Machine-learning estimates, not calculations

cubic InP (110)/rhombohedral NaInSe2 (10-14) stack by estimated r2SCAN+rVV10 → interface separation energy 0.61 J/m2
tetragonal MoB (001)/trigonal La2O3 (01-11) stack by estimated r2SCAN+rVV10 (remark: this method failed a lab check: work of separation) → interface separation energy 1.33 J/m2
I4/mcm Zr2Si(101) on I4/mmm K2UO4(001) by estimated r2SCAN+rVV10 (remark: this method failed a lab check: work of separation) → interface separation energy 1.49 J/m2
cubic LaMg3 (111)/cubic PrCd (111) stack by estimated r2SCAN+rVV10 → interface separation energy 2.11 J/m2
I4/mmm MoSi2(001) on I4/mmm Y2BiO2(103) by estimated r2SCAN+rVV10 → interface separation energy 1.63 J/m2
orthorhombic Cu2HgSiSe4 (010)/trigonal SrMg2As2 (10-11) stack by estimated r2SCAN+rVV10 → interface separation energy 0.5 J/m2
Pbcn FeAl3Si2(110) on P4/mmm CuAu(101) by estimated r2SCAN+rVV10 → interface separation energy 2.61 J/m2
cubic ThN (110)/orthorhombic BiGaO3 (010) stack by estimated r2SCAN+rVV10 (remark: this method failed a lab check: work of separation) → interface separation energy 2.55 J/m2
tetragonal OsAl2 (001)/tetragonal SnO2 (100) stack by estimated r2SCAN+rVV10 → interface separation energy 2.48 J/m2
monoclinic Nb2Se3 (10-1)/cubic BaS (100) stack by estimated r2SCAN+rVV10 (remark: this method failed a lab check: work of separation) → interface separation energy 0.43 J/m2
tetragonal Sn (110)/monoclinic LaNbO4 (110) stack by estimated r2SCAN+rVV10 (remark: this method failed a lab check: work of separation) → interface separation energy 0.55 J/m2
tetragonal CoPt (100)/cubic PbF2 (111) stack by estimated r2SCAN+rVV10 (remark: this method failed a lab check: work of separation) → interface separation energy 0.95 J/m2